1. Y3GaS6 (yttrium gallium sulfide) (Cmc21), Zr_Y: ML-HSE06 hybrid DFT (remark: further charges may be stable) E(+/0) - E_VBM 2.5 eV
2. CdYScO6 (cadmium yttrium scandium oxide) (P-31c): ML-HSE06 hybrid DFT estimated bandgap 4.2 eV
3. amorphous Al2O3–Os3Ta interface, with 4.5 O/nm² at the interface: ML-r2SCAN meta-GGA (remark: a learned potential made the glass) unrelaxed work of separation 2.2 J/m²
4. Zr2Pt2GaSb (zirconium platinum gallium antimonide) (I-42d), Sn_Sb: ML-HSE06 hybrid DFT (remark: further charges may be stable) E(0/−) - E_VBM 0.0 eV